Surrogate-model predictions

compound, case, theory, association energy for F_C(+1) + Mg_Si(-1) → F_C–Mg_Si(0) [eV]
4H-SiC, Mg atom occupying a Si site beside F replacing a C atom, surrogate HSE06, 3.57